Surrogate-model predictions.

Compound  Theory  Remark  Elastic modulus [GPa]
melt-quenched amorphous Hf$_{0.81}$Nb$_{0.19}$O$_{2.1}$  ML-r2SCAN+rVV10  a learned potential made the glass  137
melt-quenched amorphous Ga$_{0.23}$Ge$_{0.2}$Te$_{0.26}$S$_{0.31}$  ML-r2SCAN+rVV10  a learned potential made the glass  31.8